Importantly, the ML-estimated static dielectric constant of AgBiMoWS8 is 20.4.